compound & symmetry & functional & resistivity times mean free path [×10⁻¹⁶ Ω m²] \\
\hline
Al2 In1 Ir4 La1 & R-3m & ML-DFT (r2SCAN) & 18.1 \\